Surrogate-model predictions

With ML-HSE06, we obtain for Pt on Si's site next to interstitial Cu in silicon an energy released by the reaction Pt_Si(-1) + Cu_i(0) → Pt_Si–Cu_i(-1) of 1.05 eV.

Calculations on the Nb_Ga-Y_Ga pair in hexagonal GaN with estimated HSE06 yield a binding energy of the complex formed via Nb_Ga(+1) + Y_Ga(0) → Nb_Ga–Y_Ga(+1) of 0.23 eV.